Machine-learning estimates, not calculations

Task: estimate the ML-r2SCAN+rVV10 result for tetragonal CoGa₃ (001) grown on cation-ordered rock-salt Li₃NbO₄ (100) (remark: this method failed a lab check: work of separation).
Answer: ideal work of separation 0.68 J m⁻²

Q: What does ML-r2SCAN+rVV10 give for Im-3m Na(111) on Pnma YAlO3(110) (remark: this method failed a lab check: work of separation)?
A: The ideal work of separation is 0.77 J m⁻².